{"compound": "MnFe3As2", "space_group": "P-31c", "method": "ML-GGA-PBEsol", "resistivity ρ at 300 K [micro-ohm cm]": 87}
{"compound": "OAgAl3", "space_group": "I4mm", "method": "ML-r²SCAN", "resistivity ρ at 300 K [micro-ohm cm]": 15.6}
{"compound": "orthorhombic Th2Mg", "space_group": "Pnma", "method": "ML-r²SCAN", "resistivity ρ at 300 K [micro-ohm cm]": 78}
{"compound": "tetragonal Nb10Tl4O3", "space_group": "I4/mmm", "method": "ML-GGA-PBEsol", "resistivity ρ at 300 K [micro-ohm cm]": 56}
{"compound": "hexagonal V4InSnC2", "space_group": "P-6m2", "method": "ML-r²SCAN", "resistivity ρ at 300 K [micro-ohm cm]": 25.8}
{"compound": "rhombohedral Ti3Be2C4", "space_group": "R-3m", "method": "ML-r²SCAN", "resistivity ρ at 300 K [micro-ohm cm]": 12.8}
{"compound": "Ta2S", "space_group": "P4/ncc", "method": "ML-r²SCAN", "resistivity ρ at 300 K [micro-ohm cm]": 150}
{"compound": "MgZn6Ga", "space_group": "Pmm2", "method": "ML-r²SCAN", "resistivity ρ at 300 K [micro-ohm cm]": 8.9}
{"compound": "Ti9Nb3As4C8", "space_group": "P-31m", "method": "ML-r²SCAN", "resistivity ρ at 300 K [micro-ohm cm]": 44.9}
{"compound": "tetragonal Gd2Ti3PdAu2", "space_group": "I4mm", "method": "ML-GGA-PBEsol", "resistivity ρ at 300 K [micro-ohm cm]": 43.9}
{"compound": "Au2Zn3", "space_group": "P-3m1", "method": "ML-r²SCAN", "resistivity ρ at 300 K [micro-ohm cm]": 11.2}
{"compound": "hexagonal LaGaZn", "space_group": "P-62m", "method": "ML-r²SCAN", "resistivity ρ at 300 K [micro-ohm cm]": 80}